Rough figures, taken from calculations and perturbed at random.

The E$_{bind}$ (energy cost of separating the pair) for Fermi energy at the conduction band edge for Hf on La's site next to Y on La's site in hexagonal La2O3 (P-3m1) (remark: a level of Y_La(-1) may be missing), according to approximate HSE06, is 0.4 eV.
Using approximate PBE0, we find that the E$_{bind}$ (energy cost of separating the pair) for (Ga$_{\mathrm{Ge}}$–V$_{\mathrm{O}}$)[1+] formed from Ga$_{\mathrm{Ge}}$[1-] + V$_{\mathrm{O}}$[2+] for Ga on Ge's site next to a vacancy of O in rutile GeO2 (P42/mnm) is 0.94 eV.
For the E$_{bind}$ (energy cost of separating the pair) for (Ge$_{\mathrm{Al}}$–N$_{\mathrm{i}}$)[1+] formed from Ge$_{\mathrm{Al}}$[1+] + N$_{\mathrm{i}}$[0] for Ge$_{\mathrm{Al}}$–N$_{\mathrm{i}}$ in wurtzite aluminium nitride, the approximate PBE0 value is 0.03 eV.
In the case of Ta on Hf's site next to Zr on Hf's site in HfO2 (Pca21) (remark: some electrons of Ta_Hf–Zr_Hf(-5) may be the host's own; Ta_Hf–Zr_Hf(-5) may not be converged; some electrons of Ta_Hf(-5) may be the host's own; Ta_Hf(-5) may not be converged), the E$_{bind}$ (energy cost of separating the pair) for Fermi energy at the conduction band edge from approximate HSE06 is about -0.01 eV.
For the E$_{bind}$ (energy cost of separating the pair) for (C$_{\mathrm{O}}$–La$_{\mathrm{Hf}}$)[1-] formed from C$_{\mathrm{O}}$[0] + La$_{\mathrm{Hf}}$[1-] for C$_{\mathrm{O}}$–La$_{\mathrm{Hf}}$ in ferroelectric orthorhombic hafnium(IV) oxide, the approximate PBE0 value is 0.23 eV.
For C$_{\mathrm{N}}$–V$_{\mathrm{N}}$ in h-boron nitride (remark: C_N–v_N(-1) has rearranged away from the named sites), the E$_{bind}$ (energy cost of separating the pair) for Fermi energy at the conduction band edge expected from approximate HSE06 is about -0.49 eV.
Based on approximate HSE06, the E$_{bind}$ (energy cost of separating the pair) for Fermi energy at mid-gap for Li on Zn's site next to S on O's site in wurtzite ZnO (P63mc) (remark: Li_Zn probably holds its hole too weakly here) is estimated at about 0.20 eV.
